Neural-network predictions for real and hypothetical materials (not calculations)

| Compound | Symmetry | System | Method | Remark | Ionization potential (IP) [eV] |
|---|---|---|---|---|---|
| YMnO2(01-12) surface | R-3m, #166 | - | ML-r²SCAN | - | 3.25 |
| Rb2Co3Se4(001) surface | Ibam, #72 | - | ML-r2SCAN+rVV10 | - | 1.89 |
| NbO(SbO4) | Pnma | (100) surface | ML-r²SCAN | - | 8.22 |
| Lu5B9O21(100) surface | P2/c, #13 | - | ML-r²SCAN | - | 6.60 |
| Ag2Pb2US6(111) surface | C2/m, #12 | - | ML-r²SCAN | - | 5.42 |
| MnGeO3 (manganese metagermanate) | R-3, #148 | (0001)-oriented surface | ML-r2SCAN+rVV10 | - | 4.10 |
| LiRhSe2(01-11) surface | P-3m1, #164 | - | ML-r²SCAN | - | 4.73 |
| ZrMo2O8 (zirconium molybdate) | P2/c, #13 | (010)-oriented surface | ML-r²SCAN | - | 8.92 |
| AcBi3Te6(010) surface | C2/m, #12 | - | ML-r²SCAN | - | 5.24 |
| FeZrCl6 | R-3 | (0001) surface | ML-r2SCAN+U+rVV10 | - | 6.66 |
| SeCl2F2(010) surface | Fdd2, #43 | - | ML-r2SCAN+rVV10 | - | 8.17 |
| RbGaO2 | Ima2 | (100) surface | ML-r²SCAN | - | 4.31 |
| B5As3S3(010) surface | Pna21, #33 | - | ML-r2SCAN+rVV10 | - | 5.42 |
| Rb2Mo2O7 (rubidium dimolybdate) | C2/c, #15 | (100)-oriented surface | ML-r²SCAN | - | 6.63 |
| Mg2Ca3Si2P6 | C2/m | (001) surface | ML-r²SCAN | - | 4.30 |
| CaHgF4(001) surface | I41/a, #88 | - | ML-r²SCAN | - | 8.34 |
| Be3GeTe5(100) surface | P1, #1 | - | ML-r2SCAN+rVV10 | - | 5.20 |
| ordered CdTe0.75S0.25(110) surface | P-4m2, #115 | - | ML-r2SCAN+rVV10 | - | 5.71 |
| CaCu2Ge4O11(40-1) surface | Cm, #8 | - | ML-r²SCAN | - | 6.40 |
| Be3CdTeSe3(30-31) surface | P-6m2, #187 | - | ML-r²SCAN | - | 5.69 |
| Sr3Dy2O6 | P2 | (10-1) surface | ML-r²SCAN | 4f levels left out | 4.11 |
| TlAl4Sb5 | R3m | (11-20) surface | ML-r²SCAN | - | 4.95 |
| Al2Pt2O7(110) surface | Fd-3m, #227 | - | ML-r²SCAN | - | 6.21 |
| K3B3SbAsP2(101) surface | P4/nmm, #129 | - | ML-r2SCAN+rVV10 | - | 3.32 |
| RbBaNbO4(100) surface | P212121, #19 | - | ML-r²SCAN | - | 4.83 |
| Sr3NiO4(10-14) surface | R-3c, #167 | - | ML-r²SCAN | - | 3.01 |
| Ba3Sc2O5F2(001) surface | Pmmn, #59 | - | ML-r²SCAN | - | 3.84 |
| K2NiO2(0001) surface | P-3m1, #164 | - | ML-r²SCAN | - | 2.21 |
| ZrSn4O10 | P-421m | (110) surface | ML-r²SCAN | - | 7.64 |
| CuMoSbO6(100) surface | P42nm, #102 | - | ML-r2SCAN+U+rVV10 | - | 6.71 |
| Li3AlP2O8(101) surface | P-1, #2 | - | ML-r²SCAN | - | 6.61 |
| Cd2Ta2S7(331) surface | Fd-3m, #227 | - | ML-r²SCAN | - | 5.85 |